Output of a DFT surrogate.

ML-r²SCAN shifted to the HSE06 gap predicts that W(NH₃)O₃ (P1) has an efficiency of an ideal solar cell 0.5 μm thick by direct absorption of 0.1 %. ML-r²SCAN shifted to the HSE06 gap gives K2CdW2O8 (P-1) an efficiency of an ideal solar cell 0.5 μm thick by direct absorption of 0.0 %. ML-r²SCAN+rVV10 shifted to the HSE06 gap gives RbNa₂SmI₆ (R3) an efficiency of an ideal solar cell 0.5 μm thick by direct absorption of 0.1 %. ML-r²SCAN shifted to the HSE06 gap gives Sr₂RhWO₆ (C2/m) an efficiency of an ideal solar cell 0.5 μm thick by direct absorption of 14.5 %. ML-r²SCAN shifted to the HSE06 gap predicts that CsV₃O₆(MoO₃)₂ (P6₃) has an efficiency of an ideal solar cell 0.5 μm thick by direct absorption of 18.1 %. ML-r²SCAN shifted to the HSE06 gap + spin-orbit coupling gives Nb2SnBi6O15 (Cm) an efficiency of an ideal solar cell 0.5 μm thick by direct absorption of 10.1 %. ML-r²SCAN+U shifted to the HSE06 gap predicts that AcAmTa₂O₈ (P2₁) has an efficiency of an ideal solar cell 0.5 μm thick by direct absorption of 1.4 %. ML-r²SCAN+rVV10 shifted to the HSE06 gap predicts that BrI (I4₁/amd) has an efficiency of an ideal solar cell 0.5 μm thick by direct absorption of 9.8 %.